{"compound": "B2Fe2Ni3Si3W5", "space_group": "R3m", "method": "ML-r²SCAN", "optical reflectivity R at 650 nm [%]": 54}
{"compound": "La2Ru3Si2", "space_group": "C2/m", "method": "ML-r²SCAN", "optical reflectivity R at 650 nm [%]": 52}
{"compound": "Y2GeSi", "space_group": "Amm2", "method": "ML-r²SCAN", "optical reflectivity R at 650 nm [%]": 40}
{"compound": "Al3Sn", "space_group": "Pm-3m", "method": "ML-r²SCAN", "optical reflectivity R at 650 nm [%]": 88}
{"compound": "Mg2TaRu", "space_group": "P4mm", "method": "ML-r²SCAN", "optical reflectivity R at 650 nm [%]": 52}
{"compound": "Ca2Pd2Pt6Si", "space_group": "P-42m", "method": "ML-r²SCAN", "optical reflectivity R at 650 nm [%]": 62}
{"compound": "Pd2Pt2Ga", "space_group": "Immm", "method": "ML-r²SCAN", "optical reflectivity R at 650 nm [%]": 67}
{"compound": "Ga2MgMn2", "space_group": "P4/mbm", "method": "ML-r²SCAN", "optical reflectivity R at 650 nm [%]": 61}
{"compound": "Hf2Ta3Ti", "space_group": "P4/mmm", "method": "ML-r²SCAN", "optical reflectivity R at 650 nm [%]": 61}
{"compound": "NbPdNi2", "space_group": "P4/mmm", "method": "ML-r²SCAN", "optical reflectivity R at 650 nm [%]": 62}
{"compound": "AuCu3S", "space_group": "C2/m", "method": "ML-r²SCAN", "optical reflectivity R at 650 nm [%]": 47}
{"compound": "SiSn3Te4Y8", "space_group": "R-3m", "method": "ML-r²SCAN", "optical reflectivity R at 650 nm [%]": 38}
{"compound": "Nb3Pd2", "space_group": "P4/mmm", "method": "ML-r²SCAN", "optical reflectivity R at 650 nm [%]": 67}
{"compound": "SSr2", "space_group": "P4/nmm", "method": "ML-r²SCAN+rVV10", "optical reflectivity R at 650 nm [%]": 39}
{"compound": "Nb2PdAl5", "space_group": "Amm2", "method": "ML-r²SCAN", "optical reflectivity R at 650 nm [%]": 53}
{"compound": "LaPt2Si2", "space_group": "I4/mmm", "method": "ML-r²SCAN", "optical reflectivity R at 650 nm [%]": 51}
{"compound": "CaY8Al8GeAu4", "space_group": "P-4", "method": "ML-r²SCAN", "optical reflectivity R at 650 nm [%]": 55}
{"compound": "Ga2InRh2", "space_group": "P6_3/mmc", "method": "ML-r²SCAN", "optical reflectivity R at 650 nm [%]": 54}
{"compound": "IrLaNS", "space_group": "P4/nmm", "method": "ML-r²SCAN", "optical reflectivity R at 650 nm [%]": 31}
{"compound": "BiF2La2MgNi2Si2", "space_group": "Cmcm", "method": "ML-r²SCAN", "optical reflectivity R at 650 nm [%]": 42}
{"compound": "Mn3Cr9As8Ir13W3", "space_group": "P2/m", "method": "ML-r²SCAN", "optical reflectivity R at 650 nm [%]": 52}
{"compound": "Al3Si8Sr3", "space_group": "Immm", "method": "ML-r²SCAN", "optical reflectivity R at 650 nm [%]": 53}
{"compound": "LaNi9Sn2", "space_group": "P4/mmm", "method": "ML-r²SCAN", "optical reflectivity R at 650 nm [%]": 65}
{"compound": "GaScZnZr", "space_group": "C2/m", "method": "ML-r²SCAN", "optical reflectivity R at 650 nm [%]": 53}